{"formula": "orthorhombic NiFe3Cr3VMn", "sg": "Imm2", "xc": "ML-r²SCAN", "elastic constant (C13) [GPa]": 71}